# Properties predicted by machine learning for possibly hypothetical materials (not first-principles results)

With ML-DFT-r2SCAN, we obtain for an amorphous SiO2–HfO2 dielectric stack incorporating a layer of Sn–Gd–O with cation fractions of 75% Sn and 25% Gd (remark: a learned potential made the glass; this method failed a lab check; the HfO2 is largely crystalline) a V_t shift of -0.12 V.